Machine-learning estimates, not calculations

Cu_Si with a neighbouring V_Si, q = +1 in silicon was studied in estimated r2SCAN, where its migration barrier equals 1.06 eV.
Within surrogate r2SCAN, Au migration by the interstitial mechanism in HfO2 (P21/c) (monoclinic, charge +1) is found to have a migration energy of 2.5 eV.